PAs₂ (Pbam), neutral V_As, arsenic-rich environment
functional: ML-r²SCAN+rVV10
defect formation energy without geometry optimisation: 2.14 eV

BaCa3Ti4O12 (I4mm), neutral Ca vacancy, Ca-rich
functional: ML-r²SCAN
defect formation energy without geometry optimisation: 10.4 eV

NiMn₂Se₅ (Cmcm), neutral V_Se, selenium-rich environment
functional: ML-r²SCAN+rVV10
defect formation energy without geometry optimisation: 1.86 eV

V₇Ru₈Ga₇ (Cmmm), neutral v_Ga, gallium-rich environment
functional: ML-r²SCAN
defect formation energy without geometry optimisation: 2.39 eV